Estimates for ideal, clean interfaces

Q: What does surrogate r²SCAN+rVV10 give for orthorhombic RuB2(110) on top of cubic SrPd2(110)?
A: The interfacial work of separation is 3.4 J m-2.

Task: estimate the surrogate r²SCAN+rVV10 result for rhombohedral Sb2Te2Se(0001) on top of rhombohedral CsICl2(01-12).
Answer: interfacial work of separation 0.2 J m-2

Task: estimate the surrogate r²SCAN+rVV10 result for rhombohedral NaLuS2(10-14) on top of cubic BaSnO3(110).
Answer: interfacial work of separation 1 J m-2

Q: What does surrogate r²SCAN+rVV10 give for Pm-3m YAg(110) on Fd-3m YRh2(100)?
A: The interfacial work of separation is 3.2 J m-2.

Q: What does surrogate r²SCAN+rVV10 give for the interface between Na(110) and fluorite-structured ThO2(111) (remark: this method failed a lab check: a work of adhesion's change between two substrates)?
A: The interfacial work of separation is 0.4 J m-2.

Task: estimate the surrogate r²SCAN+rVV10 result for R-3c AlF3(10-14) on I222 Ag2BaSnS4(001).
Answer: interfacial work of separation 0.8 J m-2

Q: What does surrogate r²SCAN+rVV10 give for orthorhombic Ti3B4(001) on top of cubic ZnGa2O4(111) (remark: this method failed a lab check: work of separation)?
A: The interfacial work of separation is 3.1 J m-2.

Q: What does surrogate r²SCAN+rVV10 give for D03-ordered Fe3Al(100) on top of PbFCl-type LaSF(001) (remark: this method failed a lab check: work of separation)?
A: The interfacial work of separation is 2 J m-2.